Learned estimates of DFT results for materials that may not exist

BeGaSiN3 in C222, (110) surface
functional: ML-r2SCAN meta-GGA
IP: 6.23 eV

rhombohedral boron selenide (11-20) in R3m
functional: ML-r2SCAN+rVV10
IP: 5.56 eV